Surrogate-model predictions

{"formula": "hexagonal Er (10-11)/tetragonal GdVO4 (100) interface", "xc": "ML-estimated r2SCAN+rVV10", "remark": "this method failed a lab check: work of separation", "W_sep [J m⁻²]": 2.61}
{"formula": "cubic Ni3Si (111)/cubic LaSe (100) interface", "xc": "ML-estimated r2SCAN+rVV10", "W_sep [J m⁻²]": 2.24}
{"formula": "I4/mmm In(001) on I4/mcm TlInSe2(100)", "xc": "ML-estimated r2SCAN+rVV10", "remark": "this method failed a lab check: work of separation", "W_sep [J m⁻²]": 0.34}
{"formula": "hexagonal Tl (10-10)/orthorhombic PtGe (011) interface", "xc": "ML-estimated r2SCAN+rVV10", "W_sep [J m⁻²]": 1.42}
{"formula": "cubic Cu (100)/orthorhombic SrCaGe (100) interface", "xc": "ML-estimated r2SCAN+rVV10", "remark": "this method failed a lab check: work of separation", "W_sep [J m⁻²]": 1.17}
{"formula": "P63/mmc WB2(0001) on Fd-3m YNi2(111)", "xc": "ML-estimated r2SCAN+rVV10", "W_sep [J m⁻²]": 4.59}
{"formula": "tetragonal BaHCl (001)/cubic CuI (100) interface", "xc": "ML-estimated r2SCAN+rVV10", "W_sep [J m⁻²]": 0.35}
{"formula": "cubic RhSi (110)/orthorhombic SrNbO3 (100) interface", "xc": "ML-estimated r2SCAN+rVV10", "W_sep [J m⁻²]": 2.33}
{"formula": "tetragonal Ba2OTe (001)/tetragonal Ba2PbO4 (001) interface", "xc": "ML-estimated r2SCAN+rVV10", "W_sep [J m⁻²]": 0.44}
{"formula": "orthorhombic PtSi (101)/cubic Mo (110) interface", "xc": "ML-estimated r2SCAN+rVV10", "W_sep [J m⁻²]": 4.01}
{"formula": "P63/mcm Y5Ge3(10-10) on P63/mmc PtSn(10-11)", "xc": "ML-estimated r2SCAN+rVV10", "W_sep [J m⁻²]": 3.2}
{"formula": "W (100) (Im-3m)/tetragonal K2MgH4 (001) interface", "xc": "ML-estimated r2SCAN+rVV10", "remark": "this method failed a lab check: work of separation", "W_sep [J m⁻²]": 0.81}